Machine-learning estimates, not calculations

ML-predicted hybrid DFT (HSE06) gives Ta on Ga's site next to interstitial Li in β-Ga2O3 [C2/m] a binding energy of the complex for neutral defects (positive means attraction) of 0.12 eV.

estimated hybrid DFT (HSE06) predicts that a complex of an Al-for-Zn substitution and a Ni interstitial in zinc monoxide has a binding energy of the complex for Al_Zn• + Ni_i• ⇌ (Al_Zn–Ni_i)•• (positive means attraction) of -0.67 eV.

ML-estimated hybrid DFT (HSE06) gives a complex of a substitutional Ge impurity and a monovacancy in diamond (carbon) a binding energy of the complex for Ge_C× + V_C× ⇌ (Ge_C–V_C)× (positive means attraction) of 6.32 eV.

ML-estimated hybrid DFT (HSE06) gives a complex of a C-for-N substitution and a Co interstitial in aluminium nitride a binding energy of the complex for C_N× + Co_i•• ⇌ (C_N–Co_i)•• (positive means attraction) of 1.78 eV.